hexagonal Sr$_{3}$MgPd$_{8}$Pb$_{4}$ (P6$_{3}$/m) by ML-DFT-r2SCAN -> bulk modulus 67 GPa
trigonal Ba$_{2}$Ag$_{4}$AlSn (P$\bar{3}$m1) by ML-DFT-r2SCAN -> bulk modulus 44 GPa
orthorhombic DySiTe (Cmcm) by ML-DFT-r2SCAN -> bulk modulus 45 GPa
orthorhombic Fe$_{9}$Si$_{2}$O$_{15}$(CH$_{3}$)$_{2}$(BO$_{3}$) (Fdd2) by ML-r2SCAN+U+rVV10 -> bulk modulus 60 GPa
rhombohedral CrRh$_{3}$O$_{6}$ (R3) by ML-r2SCAN+U+rVV10 -> bulk modulus 257 GPa
BiOCl (P21/m) by ML-DFT-r2SCAN -> bulk modulus 37 GPa
GeAg (Cmcm) by ML-DFT-r2SCAN -> bulk modulus 74 GPa
trigonal Ag$_{2}$ReCl$_{6}$ (P$\bar{3}$1m) by ML-r2SCAN+D4 -> bulk modulus 29 GPa
Sr4Hg3Sb (I4/mmm) by ML-DFT-r2SCAN -> bulk modulus 33 GPa
cubic Mn$_{2}$CuSb$_{2}$Pt$_{4}$ (F$\bar{4}$3m) by ML-DFT-r2SCAN -> bulk modulus 145 GPa
monoclinic Y$_{2}$Au$_{2}$Sc (C2/c) by ML-DFT-r2SCAN -> bulk modulus 79 GPa
tetragonal LiYLa$_{2}$Se$_{4}$ (I4/mmm) by ML-r2SCAN+rVV10 -> bulk modulus 68 GPa